Estimates from a network trained on simulations for known or invented materials (not calculations).

When ZrPt2Sr5 [I4/mcm] is calculated with ML-r2SCAN, the C13 is 22 GPa.